Estimates, from a fitted model

# ML-estimated band gap [electron volts]; ML-estimated static permittivity
BaCS2.99O0.01 | 3.62 9.3
strontium platinum oxide (SrPtO3) | 1.76 13.5
AsO0.5S0.5 | 2.46 12.0
MnScGeS3 | 1.72 17.7
gallium metaphosphate | 7.30 4.97
Fe2Os2O7 | 0.74 19.1
Rb2Si(SbSe3)2 | 1.66 17.2
Rb4Na9(SbS3)4 | 2.65 9.0
TbErS3 (space group Pnma) | 2.29 18.8
Sb1.56K0.3AgS4 | 1.70 27.0
thallium niobium sulfide (Tl3NbS4) | 2.19 19.5
potassium silver telluride (KAgTe) | 1.45 10.5
CdCu0.04Sb0.96 | 0.50 26.4
cesium tin molybdenum oxide (CsSn0.7Mo1.3O6) | 3.75 8.3
Ba2ScTa0.7Nb0.3O6 | 4.01 37.7
CeBiSe2O | 0.40 60